ML estimates for possibly hypothetical materials (not calculations).

## crystalline SnLu on amorphous Al2O3
ML-r²SCAN results
remark: a learned potential made the glass
ideal work of separation with unrelaxed surfaces: 2.5 J/m2

## triclinic Sr₂P₆O₁₁ (P1, #1)
ML-r²SCAN results
me*: 4 mₑ

## ZrSiTe/ZrS₃ monolayer
ML-r²SCAN+rVV10 with HSE06 band edges results
remark: this method failed a lab check
electron barrier height: 0.3 eV

## Ti₂Pd₃/diamond(001) Schottky junction
ML-r²SCAN with HSE06 band edges results
remark: this method failed a lab check
electron barrier height: 3.9 eV

## cubic calcium silver antimonide (Ca₉Ag₆Sb₈) (F-43m, #216)
ML-r²SCAN results
shear modulus of elasticity: 24 GPa

## NiPdF4 (I4/mcm)
ML-r²SCAN results
effective mass of holes: 5 mₑ

## orthorhombic platinum aluminum niobium oxide (PtAlNbO₆) (Pna2₁, #33)
ML-r²SCAN results
me*: 1.3 mₑ

## Ti alloyed with Re (T = 900 K)
ML-r²SCAN results
ΔG_seg (bulk → GB): -0.4 eV

## Co3N4 (Immm)
ML-r²SCAN results
average linear thermal expansion coefficient at 300 K: 8 ppm/°C

## orthorhombic MgAg₂SiS₄ (Pmn2₁, #31), Ni_Ag
ML-HSE results
remark: further charges may be stable
(1+/0) CTL above the VBM: 1.0 eV

## triclinic Cu₃Mn₁₀P₄O₃₀ (P-1, #2)
ML-r²SCAN+U results
estimated energy gap: 0.3 eV

## triclinic SbAsO₄ (P-1, #2)
ML-r²SCAN results
shear modulus of elasticity: 22 GPa

## LiIn5Se8 (Pca21)
ML-HSE results
estimated energy gap: 1.6 eV

## orthorhombic In₂SeS₂(111) slab (Fddd, #70)
ML-r²SCAN results
surface energy γ: 0.3 J/m2

## rhombohedral intermetallic Sc₈RuZn₂ (R3m, #160)
ML-r²SCAN results
ħω_p: 1.2 eV

## cubic lithium manganese iridium hydride (LiMnIrH₆) (F-43m, #216), temperature: 300
ML-r²SCAN+rVV10 results
directionally averaged lattice thermal conductivity κl at 300 K for a monoisotopic composition (Peierls–Boltzmann equation, r2SCAN): 3 W m-1 K-1

## monolayer BiOCl on Mg(0001)
ML-r²SCAN+rVV10 results
work of separation without relaxation: 0.3 J/m2

## Ni3NbO6 (P21/c)
ML-r²SCAN+U results
compression modulus: 186 GPa

## monoclinic MoO₂(10-1)/RbLuS₂(10-14)
ML-r²SCAN+rVV10 results
remark: this method failed a lab check
ideal work of separation: 0.7 J/m2

## monoclinic cobalt nickel silicide (CoNi₃Si₄) (P2₁/m, #11), (101) slab
ML-r²SCAN results
surface energy γ: 2.0 J/m2

## orthorhombic intermetallic CaAuAl₂ (Cmcm, #63)
ML-GGA-PBEsol results
E_f: -0.6 eV per atom

## monoclinic LiRbSiO₃ (C2/m, #12)
ML-r²SCAN results
compression modulus: 51 GPa

## TiS/AlGaN₂(0001) Schottky junction
ML-r²SCAN results
interface energy E_int: -0.1 J/m2

## largely disordered V₃Lu on an a-HfO₂ substrate
ML-r²SCAN results
remark: a learned potential made the glass; this method failed a lab check
effective metal work function: 3.5 eV

## Sc2ZrTe4 (C2/m)
ML-r²SCAN+rVV10 results
ħω_p: 1.2 eV

## a-Te₀.₆₁Ta₀.₂₂Ti₀.₁₂La₀.₀₅O₂.₀₈
an ML model of a learned potential results
mass density (ρ): 5.2 g/cm3

## Bi(0001)/Hf-terminated SrHfO₃(010)
ML-r²SCAN+rVV10 with HSE06 band edges results
electron barrier height: 3.1 eV

## hexagonal WBa₁₆Te₇O₄₀ (P-6m2, #187)
ML-HSE results
electronic dielectric constant: 3.4

## orthorhombic NpIn₂Cl₃F₃ (Amm2, #38), neutral V_In, In-rich
ML-r²SCAN results
energy of formation: 0.9 eV

## YO (P63/mmc)
ML-HSE results
estimated energy gap: 0.0 eV

## a-La₀.₉Ta₀.₁O₁.₆/GaN interface
ML-r²SCAN with hybrid band edges results
remark: a learned potential made the glass; this method failed a lab check
barrier height for electrons going from the semiconductor to the insulator: 1.8 eV

## tetragonal intermetallic TaV₄Ru₅(100) slab (P4/mmm, #123)
ML-r²SCAN results
work function: 4.0 eV